Surrogate-model predictions

P6₃/mmc Ti(101̄1)/P6₃/mmc Ti₂AlC(0001) / ML-predicted r2SCAN+rVV10 / interfacial work of separation 4.2 J/m2
I4₁/amd Sn(100)/R3̄m RbSmO₂(101̄4) / ML-predicted r2SCAN+rVV10 (remark: this method failed a lab check: work of separation) / interfacial work of separation 0.63 J/m2